RuCo$_{3}$Bi$_{2}$ in F222 | ML-r²SCAN | modulus of rigidity: 26.0 GPa
RuI$_{2}$ in P-3m1 | ML-HSE06, on the structure from r²SCAN+rVV10 | ε$_{∞}$ (HSE06): 7.36
Cs$_{4}$Ta$_{2}$InCoO$_{10}$ in C2/m, for T = 300 K | ML-r²SCAN+U | k$_{L}$ (no isotope scattering): 2.21 W/(m·K)
Zn(0001)/W$_{5}$Si$_{3}$(101) | ML-r²SCAN+rVV10 (remark: this method failed a lab check) | work of separation: 2.45 J/m²
amorphous Ti$_{0.47}$Nb$_{0.25}$Ga$_{0.15}$Zr$_{0.13}$O$_{2.05}$ | ML-r²SCAN (remark: a learned potential made the glass) | zero-frequency dielectric constant: 24.3
amorphous SiYO$_{x}$N$_{y}$ (Si:Y = 68:32, O:N = 73:27) | ML-r²SCAN (remark: a learned potential made the glass) | formation energy per atom: -2.64 eV per atom
HoLaTe$_{3}$ in R3m | ML-r²SCAN+D4 | modulus of rigidity: 13.4 GPa
CaZrSi$_{3}$O$_{9}$ in P-6c2 | ML-r²SCAN (remark: without LO-TO splitting) | maximum zone-center phonon frequency (no LO-TO splitting): 1134 cm⁻¹
ordered Na$_{1.5}$Li$_{0.5}$SnHgSe$_{3}$S in P4/nmm, (103) facet | ML-RPBE | adsorption energy of atomic nitrogen at the GGA-RPBE level: 1.92 eV
crystalline Hf$_{3}$RuC$_{4}$/amorphous Al$_{2}$O$_{3}$, with 7 interfacial O atoms per nm² | ML-r²SCAN (remark: a learned potential made the glass) | unrelaxed work of separation: 1.93 J/m²
Rb6CaSn4C12N14 in Imma, (211) surface | ML-r²SCAN | ionization potential: 4.67 eV
Cs$_{5}$Ge$_{4}$ in C2/m, (10-1) facet | ML-r²SCAN+rVV10 | vacuum work function: 1.62 eV
MgCdSe2 in P-4m2, interstitial H, in the growth that favours it most | ML-r²SCAN+rVV10 with HSE06 band edges (remark: further charges may be stable) | formation energy (E$_{F}$ = E$_{g}$/2): 1.70 eV
Ba12V4C19 in C2/m, (11-1) surface | ML-r²SCAN | surface energy γ: 0.58 J/m²
MgS0.25Se0.75/GaAs0.1875Sb0.8125 on InAs(001) | ML-HSE06 + SOC (remark: this method failed a lab check) | valence band offset E$_{v}$(MgS$_{0.25}$Se$_{0.75}$) − E$_{v}$(GaAs$_{0.1875}$Sb$_{0.8125}$): -2.22 eV
SnVF$_{5}$ in Immm | ML-r²SCAN+U | effective mass of electrons: 19.8 m0
Ca3Sc2O6 in I4/mmm, Ca migration by the vacancy mechanism, charge: 2, path: the easiest | ML-HSE06 on a learned potential's paths | migration barrier E$_{m}$: 0.77 eV
Ti$_{2}$Hf$_{2}$SiB$_{6}$ in P-6m2 | ML-r²SCAN | predicted VBM–CBM gap: 0.00 eV
amorphous Al52Si31P17 oxide | ML-r²SCAN+rVV10 (remark: a learned potential made the glass) | formation energy per atom: -2.96 eV per atom
ScHf2O6 in P-62m, (11-21) surface | an ML model of the study of adsorption in HSE06 (starting from r²SCAN's structures) | adsorption energy E$_{ads}$ of H at the HSE06 level: -2.30 eV
Zr$_{3}$Te(110) [I-4]/C(100) [Fd-3m] stack, lattice match 3 | ML-r²SCAN+rVV10 with HSE06 band edges (remark: this method failed a lab check) | barrier height Φ$_{Bn}$: 4.00 eV
LiAl$_{5}$S$_{7}$O in P-1 | ML-r²SCAN and r²SCAN+rVV10 | ε(0): 9.1
Ni9CuGa2 in P4/mmm | ML-r²SCAN | Drude plasma frequency: 4.30 eV
YPd$_{2}$Ge$_{2}$ in C2/c | ML-GGA-PBEsol | predicted VBM–CBM gap: 0.00 eV